Estimated by a model fitted to DFT

## TiAl (101) bonded to MnP-type NiSi (111)
ML-predicted r²SCAN+rVV10 results
remark: this method has passed no lab check, and failed one on pairs that react
ideal work of separation (W$_{sep}$): 3.42 J m-2

## Zr$_3$Ge (100) on Rb$_2$Se$_3$ (010)
ML-predicted r²SCAN+rVV10 results
remark: this method failed a lab check: work of separation
separation work: 2.06 J m-2

## Sb$_2$TeSe$_2$ (0001) on GaS (0001)
ML-predicted r²SCAN+rVV10 results
separation work: 0.21 J m-2

## ScAl$_3$ (100) on NbIr$_3$ (100)
ML-predicted r²SCAN+rVV10 results
separation work: 6.56 J m-2

## Cu (111) on ZrPtGe (100)
ML-predicted r²SCAN+rVV10 results
separation work: 3.36 J m-2

## Pm-3m MgAu(100) on Fm-3m LiI(100)
ML-predicted r²SCAN+rVV10 results
remark: this method failed a lab check: work of separation
separation work: 0.45 J m-2

## HfIr$_3$ (110) on BAs (110)
ML-predicted r²SCAN+rVV10 results
remark: this method failed a lab check: work of separation
separation work: 4.09 J m-2

## NbPd$_3$ (001) on HoTl (111)
ML-predicted r²SCAN+rVV10 results
separation work: 3.21 J m-2

## Pd$_4$S (100) on Ti$_3$Al (0001)
ML-predicted r²SCAN+rVV10 results
separation work: 5.04 J m-2

## HfSiS (001) on HoS (100)
ML-predicted r²SCAN+rVV10 results
separation work: 0.84 J m-2

## YCu$_5$ (0001) on B$_{13}$C$_2$ (0001)
ML-predicted r²SCAN+rVV10 results
separation work: 3.95 J m-2

## Y$_2$BiO$_2$ (001) on Rb$_3$AuO (100)
ML-predicted r²SCAN+rVV10 results
remark: this method failed a lab check: work of separation
separation work: 0.84 J m-2

## RuB$_2$ (110) on CuCl (100)
ML-predicted r²SCAN+rVV10 results
remark: this method failed a lab check: work of separation
separation work: 1.25 J m-2

## Cu (110) on BaNiF$_6$ (10$\bar{1}$0)
ML-predicted r²SCAN+rVV10 results
remark: this method failed a lab check: work of separation
separation work: 1.4 J m-2

## Pt$_6$Si$_5$ (001) on CaAg (111)
ML-predicted r²SCAN+rVV10 results
separation work: 2.45 J m-2

## Cu$_3$NbS$_4$ (110) on ScPtSb (110)
ML-predicted r²SCAN+rVV10 results
separation work: 1.16 J m-2

## Au (111) on AgScO$_2$ (0001)
ML-predicted r²SCAN+rVV10 results
remark: this method failed a lab check: work of separation
separation work: 1.62 J m-2

## R-3c Ni3C(10-14) on P4/mmm K2PtCl4(001)
ML-predicted r²SCAN+rVV10 results
remark: this method failed a lab check: work of separation
separation work: 0.62 J m-2

## InGaAs$_2$ (100) [zincblende (110)] on SnSe (010) [Cmcm]
ML-predicted r²SCAN+rVV10 results
separation work: 0.42 J m-2

## Pm-3m BaSnO3(110) on Pa-3 PtAs2(110)
ML-predicted r²SCAN+rVV10 results
separation work: 1.5 J m-2

## Pm-3m Ba3SnO(100) on I4/mcm SrS2(001)
ML-predicted r²SCAN+rVV10 results
remark: this method failed a lab check: work of separation
separation work: 2.41 J m-2

## I4/mmm Bi2O2Se(112) on Cmcm AgCuS(100)
ML-predicted r²SCAN+rVV10 results
separation work: 0.65 J m-2

## LaNi$_2$ (100) on Na$_4$OI$_2$ (001)
ML-predicted r²SCAN+rVV10 results
remark: this method failed a lab check: work of separation
separation work: 0.4 J m-2

## Pb (111) bonded to C-terminated antiperovskite-type Ti$_3$AlC (111)
ML-predicted r²SCAN+rVV10 results
remark: this method has passed no lab check, and failed one on pairs that react
ideal work of separation (W$_{sep}$): 1.79 J m-2

## Fd-3m LaRu2(100) on Pmmn Cu3Ge(001)
ML-predicted r²SCAN+rVV10 results
separation work: 2.81 J m-2

## Ca$_4$Sb$_2$O (001) on MgS (100)
ML-predicted r²SCAN+rVV10 results
separation work: 0.39 J m-2

## Pm-3m CoAl(100) on Pm-3m TmTl(111)
ML-predicted r²SCAN+rVV10 results
separation work: 3.58 J m-2

## KrF$_2$ (101) on NaErS$_2$ (0001)
ML-predicted r²SCAN+rVV10 results
separation work: 0.66 J m-2

## Hf$_3$Al$_3$C$_5$ (0001) on BaNbO$_3$ (111)
ML-predicted r²SCAN+rVV10 results
separation work: 2.6 J m-2

## W (110) bonded to orthorhombic perovskite-type YAlO$_3$ (001)
ML-predicted r²SCAN+rVV10 results
remark: this method failed a lab check: a work of adhesion's change between two substrates
ideal work of separation (W$_{sep}$): 1.99 J m-2

## PdAs$_2$ (111) on PdCoO$_2$ (0001)
ML-predicted r²SCAN+rVV10 results
separation work: 3.89 J m-2

## YPtSb (110) on AgSbF$_6$ (110)
ML-predicted r²SCAN+rVV10 results
separation work: 2.29 J m-2